Estimates for ideal, clean interfaces

Compound; Functional; Remark; Work of separation W_sep [J m⁻²]
cubic LaRh2 (111) on top of monoclinic Pt3Si (11-1); ML-r2SCAN+rVV10; -; 3.5
Fm-3m Al(111) on P3121 GaPO4(0001); ML-r2SCAN+rVV10; this method failed a lab check: work of separation; 2.16
hexagonal WN (0001) on top of fcc Ag (100); ML-r2SCAN+rVV10; -; 3.33
WC-type ZrTe (10-11) on top of D03 LaMg3 (110); ML-r2SCAN+rVV10; -; 1.83
orthorhombic NbB (001) on top of fcc Th (111); ML-r2SCAN+rVV10; -; 3.37
B2 TbMg (110) on top of cubic ZnS (110); ML-r2SCAN+rVV10; this method failed a lab check: work of separation; 1.93
tetragonal MgSiAs2 (101) on top of kesterite Cu2ZnGeTe4 (001); ML-r2SCAN+rVV10; -; 1.09
cubic PdCu3 (100) on top of cubic MgTe2 (100); ML-r2SCAN+rVV10; this method failed a lab check: work of separation; 1.42